All values below are estimates from a machine-learned model of what the named method would give, not calculations or measurements. Some random noise has been added.

Surrogate r2SCAN puts the segregation energy (final minus initial energy as the dopant leaves the semiconductor interior for the best interface site) for Se on a host lattice site at the interface of Ge(110) with an overlayer of ZrNi2Ga (remark: an idealized interface) at -3.0 eV.
Our surrogate r2SCAN estimate of the dopant segregation energy (positive if the dopant prefers the semiconductor interior to every interface site) for interstitial Zr at the junction of amorphous Ga0.7La0.3O1.5 and Si(001) (remark: an idealized interface; a learned potential made the glass) is about -3.3 eV.
For a system consisting of a single O interstitial at the junction of TaSi2 and SiGe(110) (remark: an idealized interface), the surrogate r2SCAN dopant segregation energy (positive if the dopant prefers the semiconductor interior to every interface site) is -0.7 eV.
Surrogate r2SCAN | a single C interstitial where Pd meets Ge(001) (remark: an idealized interface) | interface segregation energy (lowest-energy interface site minus semiconductor bulk site) | about -1.8 eV
Evaluating the segregation energy (best interface site versus semiconductor bulk, negative values favour pile-up) for a single Ni interstitial at the interface that Si(001) forms with NbB (remark: an idealized interface) with surrogate r2SCAN gives about -1.90 eV.
In the case of Ag at an interstitial site in the interfacial region of Hf3Si2/Si(001) (remark: an idealized interface), the segregation energy (final minus initial energy as the dopant leaves the semiconductor interior for the best interface site) from surrogate r2SCAN is -1.69 eV.
We report the surrogate r2SCAN dopant segregation energy (best interface site relative to the semiconductor interior, negative if the interface is preferred) for a substitutional Be atom at the buried interface of Mo2C (ζ-Fe2N type)-covered Si(110) (remark: an idealized interface) as -1.58 eV.
Based on surrogate r2SCAN, the segregation energy (final minus initial energy as the dopant leaves the semiconductor interior for the best interface site) for Zn on the Si sublattice at the Si(001) face beneath a layer of ZrIr2 (remark: an idealized interface) is estimated at -1.8 eV.
Surrogate r2SCAN puts the segregation energy (dopant energy at the best interface site minus that inside the semiconductor) for S on the Si sublattice at the plane of contact between NbGe2 and Si(110) (remark: an idealized interface) at -2.2 eV.
If surrogate r2SCAN is used for Zn on the Si sublattice placed at the VIr-on-Si(001) interface (remark: an idealized interface), the resulting segregation energy per dopant atom is -2.54 eV.
